- melt-quenched amorphous Si0.71B0.2Hf0.09O1.9: ML-r²SCAN with HSE06's shift (remark: a learned potential made the glass; this method failed a lab check) predicted Tauc band gap 6.81 eV
- VMoN [P21212], (012) surface: ML-RPBE COOH adsorption energy (RPBE) -1.69 eV
- monoclinic La2Pd6Cu [C2/m, No. 12], (31-1)-oriented surface: ML-DFT (r2SCAN) work function 3.67 eV
- monoclinic silicon disulfide [P2_1/c, No. 14], (001)-oriented surface, from the bulk band edges: ML-r²SCAN+rVV10 ionization energy 6.84 eV
- interface of Si0.4375Ge0.53125Sn0.03125 with Ge, pseudomorphic on Si(001): ML-HSE06+SOC (remark: this method failed a lab check) valence-band edge of Si0.4375Ge0.53125Sn0.03125 above that of Ge -0.39 eV
- orthorhombic SrBe2O3 [Pcca, No. 54]: ML-hybrid DFT (HSE06) predicted VBM–CBM gap 6.13 eV
- cubic Fe2NbZn [Fm-3m, No. 225], (110)-oriented surface: ML-RPBE DFT (RPBE) adsorption energy for C* 0.85 eV
- orthorhombic Sc2TeSe2 [Imm2, No. 44]: ML-r²SCAN+rVV10 average electron effective mass 0.60 m₀
- melt-quenched amorphous Ge0.6Te0.28As0.08Se0.04: ML-r²SCAN+rVV10 (remark: a learned potential made the glass) formation energy per atom 0.10 eV atom⁻¹
- PdGa5–Si(001) interface, with O segregation: ML-r²SCAN with HSE06 band edges (remark: this method failed a lab check) Ec − EF at the interface 0.59 eV
- tetragonal Ca4AsPO [I4mm, No. 107]: ML-DFT (r2SCAN) average electron effective mass 0.35 m₀
- tetragonal V2CrFeO7 [I4_1md, No. 109]: ML-r²SCAN, quasi-harmonic to first order mean linear thermal expansion coefficient at 300 K from r2SCAN 6.3 ppm/K
- MgPtTeO6 [P-31c]: ML-DFT (r2SCAN) r2SCAN high-frequency relative permittivity 4.57
- cubic KCaRhH6 [F-43m, No. 216], (311)-oriented surface, from the bulk band edges: ML-hybrid DFT (HSE06) ionization energy 6.05 eV
- 1L SnSe/ZrSiTe: ML-r²SCAN+rVV10 with HSE06 band edges (remark: this method failed a lab check) Ec − EF at the interface 1.42 eV
- Mg in Cu at 650 K: ML-DFT (r2SCAN) intergranular segregation free energy -0.46 eV
- 2L-Sr2CoO2Br2: ML-r²SCAN+rVV10 (remark: this method failed a lab check) separation energy per unit area 0.334 J/m2
- amorphous Ge19Bi10Te71: ML-r²SCAN+D3 (remark: a learned potential made the glass) predicted electronic band gap ignoring tail states 0.94 eV
- monoclinic Hf2ZrNi4As4 [Pm, No. 6]: ML-DFT (r2SCAN) free-carrier plasma frequency 1.08 eV
- triclinic Na2Zn(NH2)4 [P-1, No. 2]: ML-DFT (r2SCAN) εs 5.33
- Ni3Bi/a-SiO2 gate stack: ML-DFT (r2SCAN) (remark: a learned potential made the glass; this method failed a lab check) effective workfunction Φ_eff 4.08 eV
- melt-quenched amorphous silicon yttrium calcium oxynitride (Si0.72Y0.2Ca0.08O0.854N0.644): ML-DFT (r2SCAN) (remark: a learned potential made the glass) DC dielectric constant 9.8
- LaZn(110) (Pm-3m)/Ga2AsP(001) (P-4m2) [zincblende (100)] interface: ML-r²SCAN+rVV10 with HSE06 band edges (remark: this method failed a lab check) Ec − EF at the interface 0.86 eV
- monoclinic ordered CdSiSb0.5P1.5 [C2, No. 5], antimony-site tin: ML-hybrid DFT (HSE06) (remark: further charges may be stable) (0/-) level relative to the valence band maximum 0.58 eV